Values estimated by a neural network for materials that may not exist:

| Crystal | Symmetry | System | Functional | Result |
|---|---|---|---|---|
| Cu$_{17}$Fe$_{2}$V$_{2}$Ca$_{7}$O$_{31}$ | P1, no. 1 | - | ML-PBEsol+U | electronic dielectric constant 6.93 |
| P-3m1 TiS$_{2}$(0001)/P3$_{2}$21 SiO$_{2}$(10-11) heterostructure, fit 3 | - | - | ML-r²SCAN+rVV10 with HSE06 band edges | ΔE$_{v}$ (TiS$_{2}$ relative to SiO$_{2}$) 3.95 eV |
| La$_{5}$Y$_{3}$ | P4/mmm, no. 123 | (110) surface | ML-r2SCAN | work function Φ 3.03 eV |
| Sr3CaSb2O9 | C2/m | - | ML-r2SCAN | m$_{h}$ 3.00 m₀ |